Surrogate-model predictions

ScSe (100) (Fm-3m)/YSb (100) (Fm-3m) junction by ML-r2SCAN+rVV10 -> W_sep 0.64 J/m2